ML estimates for real and hypothetical materials (not simulated directly)

1. YZr2SiC (Cmcm): ML-DFT-PBEsol modulus of rigidity (G) 79 GPa
2. NaNbCl3 (R-3): ML-r²SCAN+rVV10 modulus of rigidity (G) 11.8 GPa
3. Sr4S3 (P-3m1): ML-DFT-r2SCAN modulus of rigidity (G) 18.7 GPa
4. AlPoBr (P21/m): ML-r²SCAN+rVV10 modulus of rigidity (G) 8.9 GPa
5. Mg14FeTiO16 (Pmmm): ML-r²SCAN+U modulus of rigidity (G) 125 GPa
6. Y4NbSi9Rh9C (C2/m): ML-DFT-r2SCAN modulus of rigidity (G) 88 GPa
7. Sc3N2S (P63/mmc): ML-DFT-r2SCAN modulus of rigidity (G) 124 GPa
8. YGaO3 (C2/c): ML-DFT-r2SCAN modulus of rigidity (G) 55 GPa
9. Ti3CrSi2S6 (Cm): ML-DFT-PBEsol modulus of rigidity (G) 68 GPa
10. Ti5C4N (I4/m): ML-DFT-r2SCAN modulus of rigidity (G) 209 GPa
11. La8Gd8Lu16O47 (Pm): ML-DFT-r2SCAN modulus of rigidity (G) 71 GPa
12. Zr3MoAu3 (P63/m): ML-DFT-r2SCAN modulus of rigidity (G) 47.1 GPa
13. H21C32N5F4 (P1): ML-r²SCAN+rVV10 modulus of rigidity (G) 6.8 GPa
14. Sc5Sb3 (P63/mcm): ML-DFT-r2SCAN modulus of rigidity (G) 46.4 GPa
15. BaPdBi (P63/mmc): ML-DFT-PBEsol modulus of rigidity (G) 17.3 GPa
16. BaPb2TeSe2 (P-3m1): ML-r²SCAN+rVV10 modulus of rigidity (G) 25.0 GPa
17. CaPd6AgN (F-43m): ML-DFT-r2SCAN modulus of rigidity (G) 43.0 GPa
18. BiB3O6 (P21/c): ML-DFT-r2SCAN modulus of rigidity (G) 83 GPa
19. VZr4Se8 (C2/m): ML-DFT-r2SCAN modulus of rigidity (G) 37.6 GPa
20. Cs2Ti4CuPd2O12 (Immm): ML-DFT-r2SCAN modulus of rigidity (G) 32.4 GPa
21. Cu2MnPd3Sb3 (Imm2): ML-DFT-r2SCAN modulus of rigidity (G) 29.8 GPa
22. NaAlOS (Pmc21): ML-DFT-r2SCAN modulus of rigidity (G) 27.4 GPa
23. Cr2Mn21C6 (Fm-3m): ML-DFT-r2SCAN modulus of rigidity (G) 100 GPa
24. K2CdTiSeS3 (Pc): ML-DFT-r2SCAN modulus of rigidity (G) 9.3 GPa
25. BaSrSi8Ir12 (R-3m): ML-DFT-r2SCAN modulus of rigidity (G) 98 GPa
26. C9H10RaNO12 (P-1): ML-r²SCAN+rVV10 modulus of rigidity (G) 12.1 GPa
27. Ba2Ag2CuMgF14 (P-1): ML-r²SCAN+U+rVV10 modulus of rigidity (G) 24.9 GPa
28. Mg3V7Si5O20 (C2/m): ML-r²SCAN+rVV10 modulus of rigidity (G) 92 GPa
29. Yb5Sn3 (Pmma): ML-DFT-r2SCAN modulus of rigidity (G) 29.8 GPa
30. Mg3Zr21Ge3C2 (P-3m1): ML-DFT-r2SCAN modulus of rigidity (G) 48.5 GPa
31. Cd2SeO (Pna21): ML-DFT-r2SCAN modulus of rigidity (G) 14.1 GPa
32. Ca2AlTiGe2O9F (P1): ML-DFT-r2SCAN modulus of rigidity (G) 66 GPa